ML estimates for possibly hypothetical materials (not first-principles results):

Calculations on tetragonal Ba24W7GaO40 (space group I-4m2, no. 119) with ML-r2SCAN+U yield a magnetic moment of 0.007 Bohr magnetons per atom. With ML-r2SCAN meta-GGA, we obtain for orthorhombic Y3Mg2Zn4Ni4Sn2 (space group Amm2, no. 38) an interband ε2 at 3 eV of 12.2. With ML-r2SCAN+rVV10 shifted to the HSE06 gap, we obtain for triclinic C12H9AuCl3N3 (space group P-1, no. 2) a birefringence at 589 nm of 0.68. With ML-r2SCAN meta-GGA, we obtain for tetragonal CrFe6Hf (space group P4/mmm, no. 123) an electronic DOS g(EF) of 0.593 per eV per atom.